Estimates for ideal, clean interfaces

When SrHg(100) [Pm-3m] deposited on Tc(10-10) [P63/mmc] is calculated with ML-predicted r2SCAN+rVV10, the work of separation (WoS) is 2.5 J/m².
We ran ML-predicted r2SCAN+rVV10 on HfN(100) [Fm-3m] deposited on Zr3GeO8(001) [I-42m] (remark: this method failed a lab check: work of separation) and found that its work of separation (WoS) is 2.6 J/m².
When Cu6Sn5(001) [C2/c] deposited on NbIr3(100) [Pm-3m] is calculated with ML-predicted r2SCAN+rVV10, the work of separation (WoS) is 3.9 J/m².
We ran ML-predicted r2SCAN+rVV10 on HoTe(100) [Fm-3m] deposited on La2O2Te(103) [I4/mmm] (remark: this method failed a lab check: work of separation) and found that its work of separation (WoS) is 1 J/m².
We ran ML-predicted r2SCAN+rVV10 on AgI(110) [F-43m] deposited on Ga2O3(100) [C2/m] and found that its work of separation (WoS) is 0.2 J/m².
We ran ML-predicted r2SCAN+rVV10 on an Al3Sc(111) coating on MgB2(10−11) (aluminium diboride structure) (remark: this method has passed no lab check, and failed one on pairs that react) and found that its interfacial cleavage energy is 2.5 J/m².
We ran ML-predicted r2SCAN+rVV10 on TaMoN(001) [P4/nmm] deposited on HfSiO4(110) [I41/amd] (remark: this method failed a lab check: work of separation) and found that its work of separation (WoS) is 1.2 J/m².
When P42/nmc Nb4O5(201) on P-3m1 TiTe2(0001) is calculated with ML-predicted r2SCAN+rVV10, the work of separation (WoS) is 0.8 J/m².
We ran ML-predicted r2SCAN+rVV10 on R-3c TeO3(01-12) on Pa-3 MgTe2(100) and found that its work of separation (WoS) is 2 J/m².
We ran ML-predicted r2SCAN+rVV10 on TaSi2(10-10) [P6422] deposited on YGe3(010) [Cmcm] and found that its work of separation (WoS) is 3 J/m².
When GeAsSe(001) [Pnna] deposited on LuNbO4(010) [C2/c] is calculated with ML-predicted r2SCAN+rVV10, the work of separation (WoS) is 0.3 J/m².
We ran ML-predicted r2SCAN+rVV10 on Sc3InN(110) [Pm-3m] deposited on FePt(101) [P4/mmm] and found that its work of separation (WoS) is 2.6 J/m².
We ran ML-predicted r2SCAN+rVV10 on Pm-3m TiRe(110) on I4/mmm CsAuCl3(112) (remark: this method failed a lab check: work of separation) and found that its work of separation (WoS) is 2.7 J/m².
When TiAl(101) [P4/mmm] deposited on BaO2(110) [I4/mmm] is calculated with ML-predicted r2SCAN+rVV10 (remark: this method failed a lab check: work of separation), the work of separation (WoS) is 3.2 J/m².
We ran ML-predicted r2SCAN+rVV10 on Yb(100) [Fm-3m] deposited on TiTe2(0001) [P-3m1] and found that its work of separation (WoS) is 1.6 J/m².
When MoN(10-10) [P63mc] deposited on BiOCl(001) [P4/nmm] is calculated with ML-predicted r2SCAN+rVV10 (remark: this method failed a lab check: work of separation), the work of separation (WoS) is 0.6 J/m².
We ran ML-predicted r2SCAN+rVV10 on PdS(110) [P42/m] deposited on YF3(010) [Pnma] and found that its work of separation (WoS) is 0.3 J/m².
We ran ML-predicted r2SCAN+rVV10 on SrHg(110) [Pm-3m] deposited on HfB2(10-11) [P6/mmm] and found that its work of separation (WoS) is 1.9 J/m².
We ran ML-predicted r2SCAN+rVV10 on Ni3C(10-14) [R-3c] deposited on PbTe(100) [Fm-3m] (remark: this method failed a lab check: work of separation) and found that its work of separation (WoS) is 2 J/m².
When Cr2AlC(0001) [P63/mmc] deposited on WC(10-10) [P-6m2] is calculated with ML-predicted r2SCAN+rVV10, the work of separation (WoS) is 5.9 J/m².
When Hf(0001) [P63/mmc] deposited on IrSi(101) [Pnma] is calculated with ML-predicted r2SCAN+rVV10, the work of separation (WoS) is 4.7 J/m².
When LiGa(100) [Fd-3m] deposited on ScPtSb(100) [F-43m] is calculated with ML-predicted r2SCAN+rVV10 (remark: this method failed a lab check: work of separation), the work of separation (WoS) is 2 J/m².
We ran ML-predicted r2SCAN+rVV10 on Pm-3m UO3(110) on P63/mmc AgAlO2(10-10) and found that its work of separation (WoS) is 0.6 J/m².
We ran ML-predicted r2SCAN+rVV10 on Cr2AlC(10-10) [P63/mmc] deposited on TiO2(110) [P42/mnm] (remark: this method failed a lab check: work of separation) and found that its work of separation (WoS) is 1.4 J/m².